1. melt-quenched amorphous Nb-doped TeO₂ (16 cation % Nb): ML-r2SCAN (remark: a learned potential made the glass) low-frequency dielectric constant 25.9
2. monolayer α-In₂Se₃ (tetrahedral In down) on a Cu(111) electrode: ML-r²SCAN+rVV10 with HSE06 band edges (remark: this method failed a lab check) electron barrier height 0.28 eV
3. interface of AlₓGa₁₋ₓAs (x = 0.6875) with AlAs₁₋ₓPₓ (x = 0.25) on a (001) GaAs substrate: ML-HSE06+SOC (remark: this method failed a lab check) conduction band offset Ec(AlAs₀.₇₅P₀.₂₅) − Ec(Al₀.₆₈₇₅Ga₀.₃₁₂₅As) -0.29 eV
4. K₆Li₅AlAs₂Te₂S₂ (Ibam): ML-HSE06 estimated band-gap energy 2.60 eV